Estimated by a model fitted to DFT

{"formula": "P63/mcm Hf5Ge3(10-10) on F-43m GaAs(100)", "xc": "ML-estimated r²SCAN+rVV10", "remark": "this method failed a lab check: work of separation", "work of separation [J/m²]": 2.79}
{"formula": "cubic LaSb(100) with a bcc Li(110) overlayer", "xc": "ML-estimated r²SCAN+rVV10", "work of separation [J/m²]": 1.03}
{"formula": "Hf(0001)–MoN(10−10) interface", "xc": "ML-estimated r²SCAN+rVV10", "remark": "this method has passed no lab check, and failed one on pairs that react", "work of separation [J/m²]": 4.33}
{"formula": "cubic PbS(110) with a tetragonal CuGaS2(110) overlayer", "xc": "ML-estimated r²SCAN+rVV10", "work of separation [J/m²]": 0.56}
{"formula": "tetragonal CuInSe2(110) with a cubic LaH2(110) overlayer", "xc": "ML-estimated r²SCAN+rVV10", "remark": "this method failed a lab check: work of separation", "work of separation [J/m²]": 1.97}
{"formula": "P63/mmc Dy(10-10) on P63/m Si3N4(10-10)", "xc": "ML-estimated r²SCAN+rVV10", "remark": "this method failed a lab check: work of separation", "work of separation [J/m²]": 3.57}
{"formula": "I41/amd WB(001) on Fm-3m LaSe(100)", "xc": "ML-estimated r²SCAN+rVV10", "work of separation [J/m²]": 2.08}
{"formula": "Fm-3m PbTe(110) on Cmcm CsCuO(110)", "xc": "ML-estimated r²SCAN+rVV10", "work of separation [J/m²]": 0.31}